Estimated by a model fitted to DFT

PrMg2(110)/CsBr(100) interface by surrogate r²SCAN+rVV10 (remark: this method failed a lab check: work of separation) → work of separation 0.5 J/m²
Ca(111)/InSe(0001) (P63/mmc) interface by surrogate r²SCAN+rVV10 (remark: this method failed a lab check: work of separation) → work of separation 1.8 J/m²